Estimates for ideal, clean interfaces

Formula  Functional  Work of interfacial separation [J m⁻²]
Pm-3m Cu3Au(110) on I4/mmm TiAl3(001)  ML-estimated r2SCAN+rVV10  3.6